Source of all values: a machine-learned model estimating the named method's output, not calculations or measurements. Some random noise has been added.

According to surrogate HSE06, the pair dissociation energy (energy needed to split the neutral pair into isolated neutral defects) for Ge (Fd-3m) containing Cd at a site normally held by Ge and a single C atom replacing Ge as nearest neighbours equals 0.8 eV.
With exchange and correlation described by surrogate r2SCAN, the work of separation after relaxation for the Ti(0001)/β-YF3-type YF3(001) boundary decorated with 1/4 ML of N (remark: not checked against measurements) is 1.43 J/m2.
As for silicon with an extra Zn atom between lattice sites sitting right next to substitutional W on the Si site, the pairing energy (isolated neutral defects minus neutral pair, positive if bound) with surrogate HSE06 comes out at 1.9 eV.
With the surrogate r2SCAN functional, the segregation energy per dopant atom for a single B atom replacing Si at the interface that Si(001) forms with amorphous HfTiO4 (remark: an idealized interface; a learned potential made the glass) works out to about -0.5 eV.
